Neural-network predictions for materials that may not exist (not first-principles results)

ZrMo2/AlSb(110) interface by ML-r2SCAN with HSE06 band edges (remark: this method failed a lab check) → Schottky barrier Φ_n 0.77 eV
a-HfO2 with a crystalline VC overlayer, interfacial oxygen 4.5 nm⁻² by ML-r²SCAN (remark: a learned potential made the glass) → work per unit area to separate the interface without relaxation 3.36 J m-2
BaSbO2F in P2_1/m, temp. 300 K by ML-r²SCAN → monoisotopic lattice thermal conductivity 1.87 W/m·K
Al0.9375Ga0.0625As0.3125Sb0.6875/In0.5Al0.4375Ga0.0625As on CdSe0.75Te0.25(001) by ML-HSE06 + spin-orbit coupling (remark: this method failed a lab check) → barrier height for electrons going from the first layer to the second layer -0.67 eV
Rb5SnSb3 in P2_1/c by ML-r2SCAN+rVV10 → m_h* 2.51 m_0
AgCuMgSnTe4 in I-4 by ML-r2SCAN+rVV10 → incompressibility 46.3 GPa
glassy B–Al–O (32 at.% B, 8 at.% Al and 60 at.% O) by ML-r2SCAN+rVV10 (remark: a learned potential made the glass) → E 41.0 GPa
La8PdAg2 in Pmmm by ML-r²SCAN → incompressibility 36.1 GPa
K4SnO3 in Cc by ML-r2SCAN+rVV10 → m_h* 3.5 m_0
Ca2MnGaO5 in Ima2 by ML-r2SCAN+U and HSE06 → optical dielectric constant 3.95
YPt3/InP(110) interface by ML-r²SCAN → interfacial energy 0.07 J m-2
Cs4RbF5 in I4/m by ML-r²SCAN (remark: without LO-TO splitting) → highest phonon wavenumber at q = 0 (without LO–TO splitting) 229 cm-1
RbScBP2O8(OH) in P2_1/c by ML-r2SCAN+U → estimated band gap E_g 5.60 eV
Au(111) on a La2SiO5(100) substrate by ML-r2SCAN+rVV10 (remark: this method failed a lab check) → interfacial work of separation 0.76 J m-2
bilayer ZnAl2S4 by ML-r2SCAN+rVV10 (remark: this method failed a lab check) → work of adhesion 0.449 J m-2
(001) Ca2SnS4 surface in I-42m by ML-r²SCAN → E_ads(H) from r2SCAN 0.80 eV
Hg2In2Cu2Ti2O11 in P4/mmm by ML-r2SCAN and HSE06 → optical dielectric constant 5.03
glassy Ti3As2 by ML-r2SCAN+rVV10 (remark: a learned potential made the glass) → density ρ 5.17 g/cm3
NaPb2LaSnSe5 in R3m by ML-r²SCAN → shear modulus μ 21.7 GPa
bilayer CoS by ML-r2SCAN+rVV10 (remark: this method failed a lab check) → work of adhesion 0.412 J m-2
glassy ZrBP (atomic ratio Zr:B:P = 9:71:20) by ML-r²SCAN (remark: a learned potential made the glass) → energy of formation -0.14 eV atom⁻¹
K5Li3Ir8O8(AsO4)8 in Immm by ML-r2SCANh (remark: without LO-TO splitting) → highest phonon wavenumber at q = 0 (without LO–TO splitting) 946 cm-1
Nb2Cr in I4/mmm by ML-r²SCAN → plasma frequency ω_p 6.55 eV
NbFe2 in Fd-3m by ML-GGA-PBEsol → intrinsic resistivity at 300 K 46.3 micro-ohm cm
glassy GeSbTeSe (atomic ratio Ge:Sb:Te:Se = 16:27:50:7) by ML-r2SCAN+rVV10 (remark: a learned potential made the glass) → E 22.0 GPa
(021) Co6Pd5 surface in C2/m by ML-r²SCAN → workfunction 4.63 eV
amorphous Hf36Si32Mo32 oxide by ML-r2SCAN+rVV10 (remark: a learned potential made the glass) → energy of formation -2.98 eV atom⁻¹
a-HfO2 with an Ag3Mo overlayer by ML-r²SCAN (remark: a learned potential made the glass; this method failed a lab check) → Φ_m,eff 4.01 eV
Re(0001) on a LiGaO2(010) substrate by ML-r2SCAN+rVV10 with HSE06 band edges → Schottky barrier Φ_n 1.39 eV
orthorhombic MgB4(101)/orthorhombic Cd2GeAs4(001) interface by ML-r2SCAN+rVV10 (remark: this method failed a lab check) → interfacial work of separation 1.41 J m-2
Ca3AlP3 in Cmce, Al vacancy hopping, ion charge: 2, path: the easiest by ML-HSE06 on a learned potential's paths → migration energy 1.28 eV
amorphous SiO2/HfO2 with a mixed-oxide dipole layer (50% La, 50% Gd, 3.6×10¹⁴ cations/cm²) by ML-r²SCAN (remark: a learned potential made the glass; this method failed a lab check; the HfO2 is largely crystalline) → Vth change -0.564 V